# Approximate values from a learned model for possibly hypothetical materials (not first-principles results)

monoclinic ordered ZnSnAs0.5P1.5 [C2] | ML-r2SCAN meta-GGA | predicted VBM–CBM gap 0.98 eV
orthorhombic AgMoPdPt [Iba2] | ML-r²SCAN+rVV10 | predicted VBM–CBM gap 0.00 eV
tetragonal Ca2HfRh4Ge3 [P-4m2] | ML-r2SCAN meta-GGA | predicted VBM–CBM gap 0.00 eV
trigonal RuGe20Te2 [P-3m1] | ML-r2SCAN meta-GGA | predicted VBM–CBM gap 0.00 eV
orthorhombic Zn2W2O9 [Cmc2_1] | ML-r²SCAN+U | predicted VBM–CBM gap 2.46 eV
Ba2W2SiO10 [Cc] | ML-r²SCAN+U | predicted VBM–CBM gap 3.55 eV
hexagonal W3Re2B4C3 [P-6] | ML-DFT (PBEsol) | predicted VBM–CBM gap 0.00 eV
ScMg2AlO5 [Pmc21] | ML-r2SCAN meta-GGA | predicted VBM–CBM gap 4.46 eV